{"compound": "Fe₂CuCsSe₄(010) surface", "space_group": "Ccc2", "system": "from the bulk band edges", "method": "ML-HSE06", "ionisation energy [eV]": 4.62}